Compound; Symmetry; Functional; Result
Al₂CoSi₂; C2/m; ML-r²SCAN; cohesive energy with SOC 4.38 eV atom⁻¹
K₂TeSO₇; Cmcm; ML-r2SCAN shifted to the HSE06 gap; photon energy at which the direct absorption coefficient reaches 1 μm⁻¹ 5.02 eV
Zn₁₀PdN₂H₁₀Cl₆; P1̄; ML-r2SCAN+rVV10; VB1–VB2 splitting 0.204 eV
Ca3Ni2Sn4; C2/m; ML-r²SCAN; Debye characteristic temperature 260 K